Estimated by a model fitted to DFT

{"compound": "monoclinic HfO2", "system": "As_O substitutional defect immediately neighbouring Sn on the Hf sublattice", "method": "ML-estimated HSE06", "stabilization energy of the pair in As_O(+5) + Sn_Hf(0) → As_O–Sn_Hf(+5) [eV]": 0.56}
{"compound": "hafnon, HfSiO4", "system": "nearest-neighbour pair of a single Al atom replacing Si and the C_O substitutional defect", "method": "estimated HSE06", "remark": "shallow levels aren't counted", "position of the +1/0 level above the VBM [eV]": 3.32}
{"compound": "tungstenite (WS2)", "space_group": "P63/mmc", "system": "nearest-neighbor pair of Y on the W site and Se replacing a S atom", "method": "surrogate HSE06", "remark": "shallow levels aren't counted", "ε(0/-1) above the valence band maximum [eV]": 0.25}
{"compound": "beta-Ga2O3", "space_group": "C2/m", "system": "first-neighbour pair formed by Ti on the Ga sublattice and Mo substituting for Ga", "method": "ML-estimated HSE06", "binding energy (positive if they attract) (Mo_Ga(0) + Ti_Ga(0) → Mo_Ga–Ti_Ga(0)) [eV]": 0.05}
{"compound": "C", "space_group": "Fd-3m", "system": "Bi_C-Pt_C pair", "method": "ML-HSE06", "remark": "shallow levels aren't counted", "-1/-2 charge-state transition energy above the VBM [eV]": 5.17}
{"compound": "Si-I", "system": "nearest-neighbour pair of an interstitial Li atom and one P atom in place of a host Si atom", "method": "estimated HSE06", "remark": "shallow levels aren't counted", "energy of the +2/0 transition below the conduction band bottom [eV]": 0.27}
{"compound": "bixbyite In2O3", "space_group": "Ia-3", "system": "Na interstitial adjacent to Se substituting for O", "method": "surrogate HSE06", "remark": "shallow levels aren't counted", "distance of the +5/+3 level below the conduction band [eV]": 2.19}
{"compound": "alpha-SnO", "system": "S on O's site next to interstitial Cr", "method": "ML-estimated HSE06", "remark": "shallow levels aren't counted", "+3/+2 thermodynamic level (from VBM) [eV]": 0.14}
{"compound": "α-Al2O3", "system": "Fe substituting for Al paired with the Ta_Al substitutional defect at nearest-neighbour distance", "method": "surrogate HSE06", "complex binding energy for total charge +3 [eV]": -0.73}
{"compound": "anatase TiO2", "system": "Ga_Ti-N_O pair", "method": "ML-estimated HSE06", "remark": "shallow levels aren't counted", "position of the +6/+4 level above the VBM [eV]": 1.48}
{"compound": "baddeleyite (ZrO2)", "system": "Mn_i-Na_i pair", "method": "ML-predicted HSE06", "energy gain upon Mn_i(+3) + Na_i(+1) → Mn_i–Na_i(+4) [eV]": -0.29}
{"compound": "zinc-blende GaP", "system": "interstitial S atoms with charge +2", "method": "ML-r2SCAN", "migration enthalpy [eV]": 1.35}
{"compound": "zircon, ZrSiO4", "system": "nearest-neighbor pair of a missing Si atom and Zn in place of one Zr atom", "method": "ML-HSE06", "binding energy of the neutral pair [eV]": 1.35}
{"compound": "3C-SiC", "system": "Ba on C's site next to Bi on Si's site", "method": "estimated HSE06", "stabilization energy of the pair in Ba_C(-1) + Bi_Si(+1) + e⁻ → Ba_C–Bi_Si(-1) [eV]": 1.1}
{"compound": "α-quartz SiO2", "system": "antimony replacing a silicon atom paired with a Li_i interstitial", "method": "surrogate HSE06", "remark": "shallow levels aren't counted", "transition level above valence band (+2/0) [eV]": 3.35}
{"compound": "zinc-blende gallium(III) arsenide", "space_group": "F-43m, No. 216", "system": "vanadium in an interstitial position complexed with C in an interstitial position", "method": "ML-predicted HSE06", "remark": "shallow levels aren't counted", "trap level Et − Ev (+2/+1) [eV]": 0.02}
{"compound": "hexagonal La2O3", "space_group": "P-3m1", "system": "Cl_O-Na_La pair", "method": "estimated HSE06", "neutral complex dissociation energy [eV]": 4.69}
{"compound": "wurtzite BeO", "space_group": "P63mc", "system": "nearest-neighbor pair of a vacant Be site and a Ge_Be substitution", "method": "estimated HSE06", "binding energy of the -4 complex [eV]": -1.36}
{"compound": "zinc-blende InP", "system": "1NN complex of one O atom in place of a host P atom with the Ga_P substitutional defect", "method": "estimated HSE06", "remark": "shallow levels aren't counted", "position of the 0/-1 level above the VBM [eV]": 0.86}
{"compound": "wurtzite ZnO", "space_group": "P63mc", "system": "first-neighbour pair formed by substitutional Ag on the Zn site and La substituting for Zn", "method": "surrogate HSE06", "remark": "shallow levels aren't counted", "ε(+1/0) − E_V [eV]": 0.76}
{"compound": "HfZrO4", "space_group": "Pc", "system": "one Ge atom in place of a host Hf atom next to a single Ta atom replacing Hf, an ordered alloy", "method": "estimated HSE06", "pair binding energy at total charge -2 [eV]": 0.16}
{"compound": "GeO2", "space_group": "P42/mnm", "system": "interstitial Mn atom carrying total charge +1, rutile", "method": "ML-predicted r2SCAN", "migration enthalpy [eV]": 0.75}
{"compound": "zinc-blende GaSb", "space_group": "F-43m", "system": "extra C atom between lattice sites and the Ti_Ga substitutional defect on neighbouring sites", "method": "ML-HSE06", "binding energy (positive if they attract) (Ti_Ga(+1) + C_i(0) → Ti_Ga–C_i(+1)) [eV]": 0.43}
{"compound": "2H-MoS2", "system": "Al_Mo-Be_i complex", "method": "estimated HSE06", "fixed-charge binding energy for Al_Mo(-2) + Be_i(+1) → Al_Mo–Be_i(-1) [eV]": 2.64}
{"compound": "wurtzite GaN", "system": "Nb-on-Ga substitution with an extra N atom between lattice sites as its nearest neighbour", "method": "estimated HSE06", "remark": "shallow levels aren't counted", "+1/0 thermodynamic level below the CBM [eV]": 0.68}
{"compound": "zinc-blende ZnS", "space_group": "F-43m", "system": "beryllium replacing a zinc atom next to a V_Zn vacancy", "method": "ML-predicted HSE06", "stabilization energy of the pair in Be_Zn(0) + v_Zn(0) → Be_Zn–v_Zn(0) [eV]": 0.28}
{"compound": "zinc-blende CdTe", "system": "Zr on Cd's site next to a vacancy of Te", "method": "ML-predicted HSE06", "fixed-charge binding energy for Zr_Cd(0) + v_Te(0) → Zr_Cd–v_Te(0) [eV]": 0.56}
{"compound": "diamond-cubic Ge", "space_group": "Fd-3m", "system": "C on Ge's site next to Mn on Ge's site", "method": "ML-estimated HSE06", "binding energy of the neutral pair [eV]": 0.47}
{"compound": "orthorhombic Si2N2O", "system": "+2 state of interstitially diffusing Cd", "method": "ML-estimated r2SCAN", "kinetic barrier to long-range diffusion [eV]": 0.64}
{"compound": "cubic BAs", "space_group": "F-43m", "system": "substitutional Ag on the B sublattice next to an extra, interstitial H atom", "method": "ML-estimated HSE06", "binding energy evaluated at mid-gap [eV]": 1.39}
{"compound": "Y2O3", "system": "-4 state of vacancy-mediated Cu_Y (V_Y partner), bixbyite", "method": "surrogate HSE06", "diffusion barrier [eV]": 2.36}
{"compound": "wurtzite AlN", "system": "nearest-neighbor pair of a Sc_Al substitution and arsenic in place of one nitrogen atom", "method": "ML-predicted HSE06", "remark": "shallow levels aren't counted", "transition level for +3/+2 relative to the VBM [eV]": 0.55}